Estimated by a model fitted to DFT

crystal & theory & work of separation [J/m²] \\
\hline
film of rock-salt TbAs (100) on cubic Ca (100) & estimated r2SCAN+rVV10 & 1.81 \\